Surrogate-model predictions

We ran ML-r2SCAN+rVV10 on Si₂N₂O (110) (Cmc2₁) deposited on NaI (100) (Fm3̄m) and found that its work of separation W_sep is 0.56 J/m².